Surrogate-model predictions

When YSi(111) covered by Ta(110) is calculated with estimated r²SCAN+rVV10 (remark: this method has passed no lab check, and failed one on pairs that react), the reversible work per unit area to separate the interface into two free surfaces is 3.16 J m⁻².
When a hexagonal Mg(10-10)/FeB-type ZrGe(110) stack is calculated with estimated r²SCAN+rVV10, the work per unit area to separate the interface into two free surfaces is 1.58 J m⁻².